Machine-learning estimates, not calculations

Q: What does estimated r2SCAN give for N_int carrying total charge -1 in ZrO2 [P21/c] (monoclinic)?
A: The migration barrier is 1.95 eV.